Surrogate-model predictions

AlN [P63mc], interstitial Ru (Ru_i) diffusion, wurtzite, triply positive by ML-DFT-HSE06 → migration barrier 2.64 eV
ordered Hf0.5Zr0.5O2 [Pc], Fe_Hf–Te_O center, an ordered alloy by surrogate DFT-HSE06 (remark: shallow levels aren't counted) → (-1/-2) level relative to the valence band maximum 3.28 eV
sapphire (Al2O3), Se_O–V_O center by surrogate DFT-HSE06 → binding energy (energy released on pairing) for (Se_O-V_O)^{-1} from Se_O^{0} + V_O^{-1} 1.24 eV
SiC [F-43m], Mo migration by the vacancy mechanism, 3C, on Si's site, paired with a vacancy of Si, charge +3 by ML-predicted DFT-HSE06 → migration barrier 5.82 eV
diamond cubic Si [Fd-3m], interstitial Fe next to interstitial Si by surrogate DFT-HSE06 → binding energy (energy released on pairing) for (Fe_i-Si_i)^{-1} from Fe_i^{0} + Si_i^{-1} 1.55 eV
Ge-I, substitutional Ru neighboring the vanadium interstitial by surrogate DFT-HSE06 (remark: shallow levels aren't counted) → (+2/+1) level relative to the valence band maximum 0.09 eV
m-HfO2, Be_i–H_i center by surrogate DFT-HSE06 → binding energy (energy released on pairing) for neutral pair from neutral constituents 2.22 eV
hexagonal GaN, Mg_Ga–C_i center by ML-estimated DFT-HSE06 → binding energy (energy released on pairing) for (Mg_Ga-C_i)^{-1} from Mg_Ga^{-1} + C_i^{0} 0.51 eV
cubic Sc2O3 [Ia-3], B_Sc–V_Sc center by ML-predicted DFT-HSE06 (remark: shallow levels aren't counted) → (-1/-3) level relative to the valence band maximum 1.89 eV
zinc-blende CdTe [F-43m], Cl on Te's site next to F on Te's site by ML-predicted DFT-HSE06 (remark: shallow levels aren't counted) → (+2/0) level relative to the valence band maximum 1.21 eV
low quartz (SiO2), Ga_O–Mg_Si center by estimated DFT-HSE06 → binding energy (energy released on pairing) for (Ga_O-Mg_Si)^{+3} from Ga_O^{+3} + Mg_Si^{0} 7.49 eV
monoclinic ZrO2 [P21/c], Sr_Zr–C_i center by ML-DFT-HSE06 (remark: shallow levels aren't counted) → (+2/-1) level relative to the valence band maximum 3.21 eV
β-Ga2O3, Si_Ga–C_i center by surrogate DFT-HSE06 → binding energy (energy released on pairing) for (Si_Ga-C_i)^{+1} from Si_Ga^{+1} + C_i^{0} 0.16 eV
zinc-blende GaAs [F-43m], Ag_Ga–Si_As center by ML-estimated DFT-HSE06 (remark: shallow levels aren't counted) → (0/-1) level relative to the valence band maximum 0.05 eV
GaSb [F-43m], Si–vacancy pair moving on the Ga sublattice, zinc-blende, net charge 0 by surrogate DFT-HSE06 → migration barrier 1.74 eV
2H-MoS2 [P63/mmc], vacancy of S next to interstitial Cu by ML-predicted DFT-HSE06 → binding energy (energy released on pairing) for Fermi energy at the conduction band edge 1.75 eV
ZnO [P63mc], interstitial Se (Se_i) diffusion, wurtzite, doubly positive by ML-DFT-HSE06 → migration barrier 0.96 eV
BN [F-43m], Fe_i–Li_i center by ML-estimated DFT-HSE06 → binding energy (energy released on pairing) for Fermi energy at the conduction band edge 1.61 eV